1. BaBeGeO4 (No. 47): ML-r2SCAN meta-GGA electron density of states mass 0.5 m_e
2. CsAgHfTe3 (No. 11): ML-r2SCAN+rVV10 electron density of states mass 1.1 m_e
3. GaMo4Te4S4 (No. 216): ML-r2SCAN meta-GGA electron density of states mass 6 m_e
4. Rb3BP2 (No. 14): ML-r2SCAN+rVV10 electron density of states mass 1.1 m_e